Machine-learning estimates, not calculations

| Compound | Method | Remark | Result |
|---|---|---|---|
| Pnma SrRuO3(010) on Fm-3m Rh2P(100) | surrogate r²SCAN+rVV10 | - | separation work 3.45 J/m2 |
| orthorhombic BaZnF$_{4}$ (010) on hexagonal CdBr$_{2}$ (0001) | surrogate r²SCAN+rVV10 | - | separation work 0.21 J/m2 |
| I4/mmm KrF2(112) on Fm-3m PbS(100) | surrogate r²SCAN+rVV10 | - | separation work 1 J/m2 |
| P-4m2 Ga2AsP(112) [zincblende (110)] on Pnma YScO3(001) | surrogate r²SCAN+rVV10 | - | separation work 1.57 J/m2 |
| tetragonal TaAs (001) on cubic LiI (100) | surrogate r²SCAN+rVV10 | this method failed a lab check: work of separation | separation work 0.79 J/m2 |
| P4132 Ta3Al2C(110) on Fm-3m Na2Te(110) | surrogate r²SCAN+rVV10 | this method failed a lab check: work of separation | separation work 1.03 J/m2 |
| hexagonal YCu$_{5}$ (10$\bar{1}$0) on hexagonal TaSi$_{2}$ (10$\bar{1}$1) | surrogate r²SCAN+rVV10 | - | separation work 2.89 J/m2 |
| tetragonal AcOBr (001) on hexagonal SrAs (10$\bar{1}$0) | surrogate r²SCAN+rVV10 | - | separation work 0.28 J/m2 |
| CuAu (101) bonded to TiAl-terminated Ti$_{3}$AlC (001) | surrogate r²SCAN+rVV10 | this method has passed no lab check, and failed one on pairs that react | ideal work of separation (W$_{sep}$) 2.97 J/m2 |
| tetragonal Sn (101) on tetragonal NdOBr (001) | surrogate r²SCAN+rVV10 | this method failed a lab check: work of separation | separation work 0.25 J/m2 |
| Pm-3m NbRh3(100) on R-3m PtCoO2(0001) | surrogate r²SCAN+rVV10 | - | separation work 6.68 J/m2 |
| cubic Au (110) on cubic MgAu (111) | surrogate r²SCAN+rVV10 | - | separation work 2.77 J/m2 |
| cubic CoAl (110) on cubic Co$_{2}$FeAl (111) | surrogate r²SCAN+rVV10 | - | separation work 3.78 J/m2 |
| hexagonal YbSi$_{2}$ (10$\bar{1}$1) on cubic NaBr (100) | surrogate r²SCAN+rVV10 | this method failed a lab check: work of separation | separation work 0.35 J/m2 |
| hexagonal Hf (10$\bar{1}$1) on SiC (100) [F$\bar{4}$3m] | surrogate r²SCAN+rVV10 | this method failed a lab check: work of separation | separation work 5.8 J/m2 |
| cubic Pt (100) on hexagonal Lu (10$\bar{1}$0) | surrogate r²SCAN+rVV10 | - | separation work 5.96 J/m2 |